Machine-learning estimates, not calculations

{"formula": "wurtzite gallium nitride", "case": "diffusion of interstitial O, q = -2", "xc": "ML-estimated r²SCAN", "migration barrier [eV]": 1.62}
{"formula": "GeO2", "sg": "P42/mnm", "case": "Nb migration by the vacancy mechanism, rutile, on Ge's site, paired with a vacancy of Ge, charge -3", "xc": "ML-predicted r²SCAN", "migration barrier [eV]": 3.18}